Estimates for ideal, clean interfaces

At the ML-r²SCAN+rVV10 level, P63/mmc AuSn(10-11) on P4/mmm CuAu(101) shows a work of separation of 1.9 J m⁻². At the ML-r²SCAN+rVV10 level, C (111) (Fd3̄m) on a LuNiSb (110) (F4̄3m) substrate shows a work of separation of 3.4 J m⁻². According to ML-r²SCAN+rVV10, YPt₂ (100) (Fd3̄m) on a ZrSe₃ (001) (P2₁/m) substrate (remark: this method failed a lab check: work of separation) has a work of separation of 1.5 J m⁻². According to ML-r²SCAN+rVV10, VB₂ (101̄1) (P6/mmm) on a C (110) (Fd3̄m) substrate (remark: this method failed a lab check: work of separation) has a work of separation of 3.8 J m⁻². At the ML-r²SCAN+rVV10 level, Nb₅B₆ (010) (Cmmm) on a CdZnTe₂ (100) (P4̄m2) [zincblende (110)] substrate (remark: this method failed a lab check: work of separation) shows a work of separation of 2.1 J m⁻². At the ML-r²SCAN+rVV10 level, ZrH₂ (101) (I4/mmm) on a MoSi₂ (110) (I4/mmm) substrate shows a work of separation of 2.9 J m⁻². According to ML-r²SCAN+rVV10, Im-3m W(100) on Pm-3m SrZrO3(100) (remark: this method failed a lab check: work of separation) has a work of separation of 2.3 J m⁻². According to ML-r²SCAN+rVV10, V (100) (Im3̄m) on a LuRh₂ (110) (Fd3̄m) substrate has a work of separation of 4.9 J m⁻². According to ML-r²SCAN+rVV10, Sc (0001) on top of Hf-terminated aluminium diboride-type HfB₂ (0001) (remark: this method has passed no lab check, and failed one on pairs that react) has a work of separation of 3.7 J m⁻². According to ML-r²SCAN+rVV10, Ta₅N₆ (0001) (P6₃/mcm) on a MgAu (110) (Pm3̄m) substrate has a work of separation of 2.3 J m⁻². According to ML-r²SCAN+rVV10, PdSi (011) (Pnma) on an YCuO₂ (101̄0) (P6₃/mmc) substrate (remark: this method failed a lab check: work of separation) has a work of separation of 1.6 J m⁻². At the ML-r²SCAN+rVV10 level, Cr₂O₃ (011̄2) (R3̄c) on a PtS (112) (P4₂/mmc) substrate shows a work of separation of 1.1 J m⁻². According to ML-r²SCAN+rVV10, Co (0001) on top of Sr-terminated cubic perovskite-type SrVO₃ (001) (remark: this method has passed no lab check, and failed one on pairs that react) has a work of separation of 1.3 J m⁻². According to ML-r²SCAN+rVV10, Fm-3m DyH2(110) on R-3m KDyS2(10-14) (remark: this method failed a lab check: work of separation) has a work of separation of 0.9 J m⁻². At the ML-r²SCAN+rVV10 level, BaZnF₄ (110) (Cmc2₁) on a MnF₂ (101) (P4₂/mnm) substrate shows a work of separation of 0.8 J m⁻². According to ML-r²SCAN+rVV10, V₂C (110) (Pbcn) on a Nb₃Si (110) (P4₂/n) substrate has a work of separation of 4.6 J m⁻². According to ML-r²SCAN+rVV10, Y₂Ge₂O₇ (001) (P4₃2₁2) on a ZnWO₄ (010) (P2/c) substrate has a work of separation of 1.2 J m⁻². At the ML-r²SCAN+rVV10 level, R-3m PtCoO2(01-12) on P63mc GaN(0001)A (remark: this method failed a lab check: work of separation) shows a work of separation of 2.1 J m⁻². According to ML-r²SCAN+rVV10, Fm-3m SrS(100) on Cmc21 BaMgF4(010) has a work of separation of 0.7 J m⁻². According to ML-r²SCAN+rVV10, NbP (001) (I4₁md) on an AuZn (100) (Pm3̄m) substrate has a work of separation of 3.3 J m⁻². At the ML-r²SCAN+rVV10 level, Nb₅N₆ (101̄2) (P6₃/mcm) on a Cu₃Al (100) (Pmmn) substrate shows a work of separation of 2 J m⁻². At the ML-r²SCAN+rVV10 level, Pd (001) on top of rutile-type MgF₂ (100) (remark: this method failed a lab check: a work of adhesion's change between two substrates) shows a work of separation of 0.4 J m⁻². According to ML-r²SCAN+rVV10, Nb (100) (Im3̄m) on a Lu (101̄0) (P6₃/mmc) substrate has a work of separation of 3.2 J m⁻². According to ML-r²SCAN+rVV10, LaZn₅ (112̄1) (P6/mmm) on a ZrRu (110) (Pm3̄m) substrate has a work of separation of 3 J m⁻².